{"formula": "WSe2", "sg": "P63/mmc", "case": "arsenic atom occupying a selenium lattice site (AsSe)", "xc": "an ML model of the study of a defect (r²SCAN+rVV10, against HSE06's band edges)", "remark": "further charges may be stable", "energy of formation of the defect with the Fermi energy at the gap centre, in the growth limit that favours it [eV]": 0.30}
{"formula": "Be4Zr3TiN8", "sg": "P3m1", "xc": "ML-PBEsol", "E_form [eV per atom]": -1.34}
{"formula": "a-B0.39Al0.36Si0.25O1.625", "xc": "ML-r2SCAN", "remark": "a learned potential made the glass", "DC dielectric constant": 4.85}
{"formula": "monolayer GaTe/Tl (10-10)", "xc": "ML-r²SCAN+rVV10", "unrelaxed W_sep [J m-2]": 0.34}
{"formula": "K2AuP", "sg": "Cmcm", "case": "barium atom occupying a gold lattice site (BaAu)", "xc": "ML-HSE06", "remark": "further charges may be stable", "(0/+) level relative to the valence band maximum [eV]": 1.42}
{"formula": "largely disordered ZnZr gate electrode on a-HfSiO4, with 2 O/nm² at the interface", "xc": "ML-r2SCAN", "remark": "a learned potential made the glass; this method failed a lab check", "EWF [eV]": 3.96}
{"formula": "Tb(SH)S", "sg": "P21/m", "case": "H and Tb on each other's sites, charge: 0", "xc": "ML-r2SCAN", "energy cost of swapping two nearby atoms [eV]": 3.45}
{"formula": "Ca2CuMoO6", "sg": "Pma2", "xc": "ML-r²SCAN and HSE06", "high-frequency dielectric constant ε_∞": 4.43}
{"formula": "Sr2Pd6ZnAs(010) slab", "sg": "C2/m", "xc": "ML-r2SCAN", "E_ads(Cl) from r2SCAN [eV]": -2.14}
{"formula": "Sr2CaAs2", "sg": "Ibam", "xc": "ML-r²SCAN+rVV10", "E_form [eV per atom]": -1.31}
{"formula": "CuC3NH4I bilayer", "xc": "ML-r²SCAN+rVV10", "remark": "this method failed a lab check", "work of adhesion (W_ad) [J m-2]": 0.224}
{"formula": "Si (110)–Ta2Ni interface", "xc": "ML-r2SCAN", "interface energy [J m-2]": 0.21}
{"formula": "RbSi2P3", "sg": "C2/c", "case": "(11-3) surface", "xc": "ML-r²SCAN+rVV10", "ionisation energy [eV]": 4.30}
{"formula": "Pm-3n Mo3Ga(111) on P4/nmm BaHCl(001)", "xc": "ML-r²SCAN+rVV10", "remark": "this method failed a lab check", "ideal work of separation (W_sep) [J m-2]": 0.91}
{"formula": "Zr3B2(100) slab", "sg": "P4/mbm", "xc": "ML-r2SCAN", "workfunction [eV]": 3.36}
{"formula": "RbCeAuSe3", "sg": "Cmcm", "xc": "ML-r²SCAN+rVV10", "incompressibility [GPa]": 33.4}
{"formula": "SrHfO3 (001) covered by Bi2GeO5 (110), lattice match 2", "xc": "ML-r²SCAN+rVV10", "remark": "this method failed a lab check", "ideal work of separation (W_sep) [J m-2]": 1.41}
{"formula": "CdInAuCl6", "sg": "Fmm2", "xc": "ML-r²SCAN+U+rVV10", "predicted electronic band gap [eV]": 2.40}
{"formula": "lanthanum in nickel at 450 K", "xc": "ML-r2SCAN", "ΔG_seg (bulk → GB) [eV]": -2.20}
{"formula": "Li3AcSi2Nb2O12(100) slab", "sg": "Pn-3", "xc": "ML-r2SCAN", "surface energy γ [J m-2]": 1.15}
{"formula": "MgCo2Cu3", "sg": "P6/mmm", "xc": "ML-r2SCAN", "shear modulus of elasticity [GPa]": 58}
{"formula": "BaTi0.75Hf0.25O3–Ag0.5Na0.5TaO3 heterointerface, (001) orientation, at the in-plane lattice constant of PbHfO3", "xc": "an ML model of a dielectric-dependent hybrid+SOC", "remark": "this method failed a lab check", "conduction band lineup (Na0.5Ag0.5TaO3 measured from BaHf0.25Ti0.75O3) [eV]": 0.33}
{"formula": "monolayer BiOBr/Pb (110)", "xc": "ML-r²SCAN+rVV10 with HSE06 band edges", "remark": "this method failed a lab check", "n-SBH [eV]": -0.46}
{"formula": "TbTeF", "sg": "P4/nmm", "xc": "ML-r2SCAN", "directionally averaged lattice thermal conductivity κ_l at 300 K for a monoisotopic composition (Peierls–Boltzmann equation, r2SCAN) [W/(m·K)]": 3.4}